Neural-network predictions for real and hypothetical materials (not calculations).

ML-r2SCAN+rVV10 run on Ba5As2O2 (space group Fmmm) finished: electron effective mass = 0.4 m_0
ML-r2SCAN+rVV10 run on AlBMoRu5Rh3 (space group No. 12) finished: E_form = -0.2 eV/atom
ML-r2SCAN+rVV10 run on IrGe(011) deposited on CsPbCl3(100) (remark: this method failed a lab check) finished: work of separation (WoS) = 0.6 J m⁻²
ML-LDA run on B3GaC (space group No. 221) finished: G-modulus = 119 GPa
ML-r²SCAN run on Rb2ThF6 (space group P-3m1) finished: effective mass (holes) = 11 m_0
ML-r2SCAN+rVV10 run on Na6Li2Bi3Sb5 (space group No. 166) finished: bulk elastic modulus = 29 GPa
ML-r²SCAN run on amorphous SiO2/HfO2 interface modified by an oxide layer of 75 at.% Be and 25 at.% Pm on a cation basis (remark: a learned potential made the glass; this method failed a lab check; the HfO2 is largely crystalline) finished: threshold-voltage change (ΔVTH) = -0.13 V
ML-HSE run on As25Ge15S14Te38Se8 glass (remark: a learned potential made the glass) finished: predicted gap without tail states = 1.6 eV
ML-r²SCAN run on Sc3In on amorphous Al2O3 (remark: a learned potential made the glass; this method failed a lab check) finished: metal gate effective work function = 3.5 eV
ML-r²SCAN run on Sc2Mn12InO11 (space group No. 187) finished: Drude plasma energy ħΩ_p = 1.9 eV
ML-r2SCAN+rVV10 with HSE06 band edges run on Ag2In2TeSe3 (space group No. 5), Au_Ag center, Δμ at the growth limit of lowest defect ΔHf (remark: further charges may be stable) finished: energy of defect formation with the Fermi level at the gap centre = 0.4 eV
ML-r2SCAN and HSE06 run on SrSiNF9 (space group No. 38) finished: ε(0) = 4.7
ML-r²SCAN run on Mn6Co16Si7 (space group No. 225) finished: predicted bandgap energy = 0.0 eV
an ML model of a dielectric-dependent hybrid+SOC run on SrHfO3/BaxPb1−xHfO3 (x = 0.5) heterojunction on KTaO3(001) (remark: this method failed a lab check) finished: conduction band offset ΔEc (positive if lower in the first layer) = -1.6 eV
ML-r²SCAN run on SrZnPt2O6 (space group No. 65) finished: ε(0) = 14
ML-r²SCAN run on manganese (space group No. 217), Zn at infinite dilution finished: solution energy referenced to the solute's elemental chemical potential = -0.3 eV
an ML model of the study of a defect (r2SCAN, against HSE06's band edges, with one trapped carrier's self-interaction removed) run on barium titanate (space group No. 194), H_i center (remark: further charges may be stable) finished: energy of formation of the defect with the Fermi energy at the gap centre, in the growth limit that favours it = 0.2 eV
an ML model of a learned potential run on As31Ge17Se35Te17 glass finished: ρ_mass = 4.5 g/cc
ML-r2SCAN+rVV10 with HSE06 band edges run on CoAl(110)/Pb-terminated PbTiO3(100) interface finished: n-SBH = 1.1 eV
ML-r²SCAN run on BaSr2MgSi2O8 (space group No. 164) finished: optical dielectric constant = 3.1
ML-r²SCAN run on TiAl on ZnTe(110) finished: interface energy = 0.8 J m⁻²
ML-r²SCAN run on Y6CuS5 (space group No. 12) finished: Drude plasma energy ħΩ_p = 2.6 eV
ML-r2SCAN with HSE06 band edges run on strontium gallate (space group No. 4), Si_Ga center, Δμ at the growth limit of lowest defect ΔHf (remark: further charges may be stable) finished: energy of defect formation with the Fermi level at the gap centre = -1.0 eV
ML-HSE06+SOC run on InxGa1−xSb (x = 0.3125)/In0.375Ga0.625As0.3125Sb0.6875 heterojunction on In0.25Al0.75Sb(001) (remark: this method failed a lab check) finished: conduction band offset ΔEc (positive if lower in the first layer) = -0.3 eV
ML-r2SCAN+U run on ZnV2O6 (space group P21/c), (001) surface finished: specific surface energy = 0.6 J m⁻²
ML-r²SCAN run on Th8Al4H11 (space group No. 111) finished: G-modulus = 43 GPa
ML-r2SCAN with HSE06 band edges run on K2SnSi6O15 (space group No. 2), K_Si center (remark: further charges may be stable) finished: acceptor ionization energy (0/−1) = 2.2 eV
ML-r²SCAN run on HoAg2SbSe4 (space group No. 10) finished: ε(0) = 87
ML-r2SCAN+rVV10 run on amorphous Si91C9 at 2.399 g/cm³ (remark: a learned potential made the glass) finished: E = 129 GPa
an ML model of a dielectric-dependent hybrid+SOC run on K0.5Na0.5Ta0.5Nb0.5O3/Sr0.5Ca0.5ZrO3 on SrZr0.25Sn0.75O3(001) (remark: this method failed a lab check) finished: conduction band offset ΔEc (positive if lower in the first layer) = 2.2 eV
ML-r²SCAN run on Zn2SnGe3Pd3 (space group I4/mmm) finished: E_form = -0.2 eV/atom
ML-r²SCAN run on Re in the Al matrix (T = 750 K) finished: ΔG_seg at grain boundaries = -0.3 eV